Estimates, from a fitted model

One useful number: LaPSn has an ML-estimated Debye temperature of 263 K.
Assume the ML-estimated Debye temperature of Si₀.₉Co₂Ge₀.₁ is 390 K.
Co₀.₀₅Cr₁.₉₅O₃, ML-estimated characteristic Debye temperature: 796 K (RT)
Cr₅Sb₃ exhibits an ML-estimated Debye temperature of 329 kelvins.
Product: Lu₂ZnSe₄
ML-estimated Debye temperature: 229 K
The ML-estimated characteristic Debye temperature of SiAgS is usually quoted as 240 K.
YbCu₃Te₄: ML-estimated Debye characteristic temperature = 164 kelvin
Right, the ML-estimated Debye temperature of hexagonal TmScTl (P6₃mc, #186) is 290 K.